ML-DFT (r2SCAN) gives NpMg<sub>2</sub>Li<sub>3</sub>S<sub>6</sub> in C2/m, #12 a bulk modulus of 50.5 GPa.

ML-r2SCAN+rVV10 with HSE06 band edges predicts that carbon(110) (Fd-3m) covered by zinc aluminate (111) (Fd-3m) has a valence offset (film less substrate) of -1.11 eV.

ML-DFT (r2SCAN) predicts that the (0001) surface plane of AlTa<sub>3</sub>C<sub>2</sub> MAX phase has a surface energy of 2.62 J/m2.

ML-r2SCAN with hybrid band edges gives the germanium/a-Nb<sub>2</sub>O<sub>5</sub> interface (remark: a learned potential made the glass; this method failed a lab check) an electron barrier of 1.01 eV.